A fitted model's guesses for materials that may not exist (not first-principles results)

[ML-r2SCAN] La12YbGe4Ir2Rh2 (Amm2): predicted Eg = 0.00 eV
[ML-r2SCAN+U] Ni3Se4O10Ga2 (C2/m): predicted Eg = 2.57 eV
[ML-r2SCAN] Ca6Cu2Sn7 (C2/m): predicted Eg = 0.00 eV
[ML-r2SCAN+U] ThZr2Sc6Ni3O18 (C2/m): predicted Eg = 3.28 eV